Estimated by a model fitted to DFT

1. zinc-blende ZnS (F-43m), vacancy on the S sublattice in the first coordination shell of Ga at a site normally held by S: estimated HSE06 (remark: shallow levels aren't counted) ε(+1/-1) measured down from the conduction band edge 1.49 eV
2. zinc-blende InP, Zn substituting for In and Fe occupying one In site on neighbouring sites: estimated HSE06 (remark: shallow levels aren't counted) 0/-1 transition level relative to the CBM (downward) 1.14 eV
3. alpha-BeO, vacancy on the beryllium site beside substitutional titanium on the beryllium sublattice: surrogate HSE06 (remark: shallow levels aren't counted) distance of the 0/-1 level below the conduction band 4.28 eV
4. wurtzite ZnO (P63mc), C replacing an O atom paired with Li substituting for Zn: surrogate HSE06 (remark: shallow levels aren't counted) +4/+3 transition level relative to the CBM (downward) 1.9 eV
5. C (Fd-3m), Bi_C-S_C pair: ML-predicted HSE06 (remark: shallow levels aren't counted) transition level below conduction band (-1/-2) 0.24 eV
6. theta-Al2O3 (C2/m), complex of beryllium in place of one aluminum atom and substitutional carbon on the oxygen sublattice: ML-predicted HSE06 (remark: shallow levels aren't counted) energy of the -1/-2 transition below the conduction band bottom 1.93 eV
7. monoclinic ZrO2, one Mo atom in place of a host Zr atom directly beside Na on the Zr sublattice: surrogate HSE06 (remark: shallow levels aren't counted) +1/-1 thermodynamic level below the CBM 4.03 eV
8. h-BN (P63/mmc), B on N's site next to Mo on B's site: estimated HSE06 (remark: shallow levels aren't counted) energy of the +1/0 transition below the conduction band bottom 2.61 eV
9. bixbyite In2O3, complex of the Zn-on-In substitution and the In vacancy at nearest-neighbour separation: ML-predicted HSE06 (remark: shallow levels aren't counted) ε(+2/+1) measured down from the conduction band edge 2.12 eV
10. wurtzite AlN, first-neighbour pair formed by the Te_N substitutional defect and the Ti-on-Al substitution: ML-predicted HSE06 (remark: shallow levels aren't counted) charge transition level (+1/0) below the conduction band minimum 1.59 eV
11. rock-salt MgO, As at a site normally held by Mg and an interstitial Fe atom on neighbouring sites: surrogate HSE06 (remark: shallow levels aren't counted) depth of the 0/-1 level below the CBM 1.16 eV
12. zinc-blende GaAs (F-43m), complex of oxygen replacing an arsenic atom and an extra, interstitial iron atom: ML-estimated HSE06 (remark: shallow levels aren't counted) distance of the +1/0 level below the conduction band 0.69 eV
13. InGaZnO4 (P2/m), complex of sodium substituting for indium and interstitial lithium, an ordered alloy: surrogate HSE06 (remark: shallow levels aren't counted) transition level below conduction band (+1/0) 2.7 eV
14. wurtzite GaN (P63mc), interstitial Cr immediately neighbouring the Ni_i defect: estimated HSE06 (remark: shallow levels aren't counted) distance of the +4/+3 level below the conduction band 3.13 eV
15. A-La2O3, 1NN complex of the V_La defect with a single Te atom replacing O: ML-HSE06 (remark: shallow levels aren't counted) distance of the -1/-3 level below the conduction band 2.59 eV
16. fluorite CaF2, interstitial Mn beside C replacing a Ca atom: surrogate HSE06 (remark: shallow levels aren't counted) -1/-2 level below the conduction band minimum 2.5 eV
17. 3C-SiC (F-43m), lithium in place of one carbon atom beside an As_Si substitution: ML-predicted HSE06 (remark: shallow levels aren't counted) transition level below conduction band (+1/0) 1.45 eV
18. zinc-blende GaP (F-43m), nearest-neighbour pair of a single P vacancy and interstitial Na: surrogate HSE06 (remark: shallow levels aren't counted) ε(+2/0) measured down from the conduction band edge 1.43 eV
19. beta-Ga2O3, empty Ga lattice site as a nearest neighbour of substitutional Re on the Ga site: ML-HSE06 (remark: shallow levels aren't counted) energy of the -1/-2 transition below the conduction band bottom 0.5 eV
20. monoclinic HfO2, Mn_Hf-S_O complex: ML-HSE06 (remark: shallow levels aren't counted) ε(+1/-1) measured down from the conduction band edge 3.26 eV
21. HfSiO4 (I41/amd), substitutional Ga on the Hf site with substitutional Ti on the Si site as its nearest neighbour: surrogate HSE06 (remark: shallow levels aren't counted) ε(-1/-2) measured down from the conduction band edge 2.1 eV
22. anatase (TiO2), N_O-Cl_i pair: estimated HSE06 (remark: shallow levels aren't counted) -1/-2 level below the conduction band minimum 0.24 eV
23. cubic AlAs, Ta on Al's site next to Ti on Al's site: surrogate HSE06 (remark: shallow levels aren't counted) depth of the 0/-1 level below the CBM 0.13 eV
24. rhombohedral LaAlO3, complex of P substituting for Al and Si on the La site: ML-HSE06 (remark: shallow levels aren't counted) energy of the +3/+1 transition below the conduction band bottom 1.29 eV